Estimates, from a fitted model

For each compound: ML-estimated lattice constant a [Å]; ML-estimated compression modulus [GPa]
RhCaNaH$_6$ (No. 216) 7.37 42.6
CaPb$_{0.99}$Co$_{0.01}$O$_3$ (No. 221) 4.712 131
YCo$_{4.7}$Fe$_{0.3}$ (No. 191) 5.689 132
Ir$_4$Mg$_8$B (No. 227) 11.47 106
Ru$_{12}$Er$_2$As$_7$ (No. 174) 8.42 196
SnBi (No. 221) 4.434 45.9
Cs1.84In0.16NaVCl6 (Fm-3m) 10.87 21.3
BeGe$_2$As$_2$ (No. 105) 5.005 73